Learned estimates of DFT results for real and hypothetical materials

ML-HSE06 predicts that Ti vacancy in TiPdPb (space group P-4) (remark: further charges may be stable) has a trap level E_t − E_v (0/1-) of 0.12 eV.
ML-HSE06 predicts that cesium hexachlorobismuthate(III) (space group P42/m) has a predicted electronic band gap of 4.73 eV.
an ML model of a dielectric-dependent hybrid + SOC gives β-In0.25Ga1.75O3/β-Al0.75Ga1.25O3 on β-Al0.75In0.5Ga0.75O3(010) (remark: this method failed a lab check) a valence band offset ΔE_v (positive if lower in the second layer) of -0.08 eV.
ML-r2SCAN gives the (001) surface of FePd (space group P4/nmm) an electron work function of 4.74 eV.
ML-RPBE gives the (101) surface plane of Y2Ru2Si (space group C2/c) an OH adsorption energy (RPBE) of -1.63 eV.
ML-r2SCAN gives Y4Ga2O9 (space group P422) an electron effective mass m* of 0.50 m_e.
ML-PBEsol + SOC predicts that SrCoBi4 (space group P21) has an electrical resistivity at 300 K of 123 μΩ cm.
ML-r2SCAN gives Ba2Mg3S5 (space group Pmn21) an E_form of -1.94 eV per atom.